Machine-learning estimates for possibly hypothetical materials

ML-HSE06 predicts that orthorhombic Si3C2N5F5 (Cmc21) has a high-frequency dielectric constant ε∞ of 2.19.
ML-r2SCAN+rVV10 gives cubic Li2AgSb(100) deposited on cubic SiGe(110) (remark: this method failed a lab check) a work of separation W_sep of 1.35 J m⁻².
ML-r²SCAN predicts that chromium dissolved at low concentration in hexagonal elemental magnesium (Mg) (P63/mmc) has a solution energy relative to the elemental solute of 0.79 eV.
ML-HSE06 with spin–orbit coupling gives the interface of GaN with In0.125Al0.875N grown on Mg0.1875Zn0.8125O(0001) (remark: this method failed a lab check) a conduction band offset Ec(In0.125Al0.875N) − Ec(GaN) of 0.67 eV.
ML-r2SCAN+rVV10 predicts that Sb51Te30Se19 glass (remark: a learned potential made the glass) has a mass per unit volume of 5.78 g/cm^3.
ML-r²SCAN predicts that the (111) surface of LuNiB4 (Pbam) has a WF of 4.12 eV.
ML-r2SCAN+rVV10 gives the monoclinic Ge4Te3O (001) surface (P2/c) a specific surface energy of 0.25 J m⁻².
ML-r²SCAN gives rhombohedral MgRh3Cu3 (R-3) a resistivity ρ at 300 K of 35.6 μΩ cm.
an ML model of a dielectric-dependent hybrid with spin–orbit coupling predicts that the interface of Ba0.5Pb0.5Hf0.5Sn0.5O3 with SrZr0.75Hf0.25O3 grown on BiScO3(001) (remark: this method failed a lab check) has a conduction band offset Ec(SrZr0.75Hf0.25O3) − Ec(Ba0.5Pb0.5Hf0.5Sn0.5O3) of 0.90 eV.
ML-r2SCAN+rVV10 gives rhombohedral SrCaCuBi (R3) a B0 of 35.5 GPa.
ML-r²SCAN gives Zr5Pb3 on AlN(10-10) an interfacial energy per unit area (γ_int) of 1.74 J m⁻².
ML-GW (G₀W₀@r2SCAN) predicts that monoclinic Sr2CaF8 (P21/c) has an estimated VBM–CBM gap of 5.44 eV.